All values below are estimates from a machine-learned model of what the named method would give, not calculations or measurements. Some random noise has been added.

With ML-predicted HSE06, the binding energy (positive if they attract) (between neutral defects) for Ba_N–W_i in sinoite (Si2N2O) is about 4.79 eV.
The binding energy (neutral defects, positive = bound) for N-site F complexed with an Ag interstitial defect in c-BN, according to ML-predicted HSE06, is 3.14 eV.
With exchange and correlation described by ML-predicted HSE06, the pairing energy for neutral pair from neutral constituents (isolated defects minus complex) for the Zr–vacancy complex (Zr_Al–V_Al) in rhombohedral lanthanum aluminate is 3.7 eV.
For the binding energy (energy cost of separating the pair) for neutral defects for N on O's site next to Si on O's site in wurtzite ZnO (P63mc), the ML-predicted HSE06 value is 1.3 eV.
Note that the ML-predicted HSE06 pairing energy (neutral pair from neutral constituents, positive if bound) for Hf on Ga's site next to Zn on Ga's site in zinc-blende GaAs (F-43m) is 1.3 eV.
For the Eb (energy cost of separating the pair) for neutral pair from neutral constituents for the H_As–Cr_i complex in zinc-blende BAs, the ML-predicted HSE06 value is 2.6 eV.
Here the binding energy (neutral defects, positive = bound) for the O-Hf pair (O(i)–Hf(Y)) in cubic Y2O3 (No. 206) is given by ML-predicted HSE06 as 4.5 eV.
What does ML-predicted HSE06 give for the binding energy (positive if they attract) (between neutral defects) of a complex of the Al interstitial and the H interstitial in tetragonal SrTiO<sub>3</sub>? about 0.7 eV.
Property: pair binding energy (positive = bound) for neutral defects; system: B on Y's site next to Ca on Y's site in cubic Y2O3 (Ia-3); ML-predicted HSE06 value: about 0.8 eV.
For the association energy (positive = bound) for neutral defects for the H-Ru pair (HS–RuW) in 2H-WS2, the ML-predicted HSE06 value is 1.6 eV.
